ML estimates for possibly hypothetical materials

Fe3N in contact with AlN(0001) / ML-r2SCAN with HSE06 band edges (remark: this method failed a lab check) / Ec − EF at the interface 2.76 eV
ZrRu in contact with InGaAs2(001) / ML-r2SCAN with HSE06 band edges (remark: this method failed a lab check) / Ec − EF at the interface -0.18 eV